Predictions of a model fitted to DFT for known or invented materials

ML-r²SCAN predicts that ZnPdCe2Mg4 [R-3m] (remark: probably metallic, and in good metals electrons carry most of the heat) has a minimum lattice thermal conductivity of 0.59 W/(m K).
ML-r²SCAN predicts that Zr5NSe4 [Immm] has a density of 6.8 g/cm³.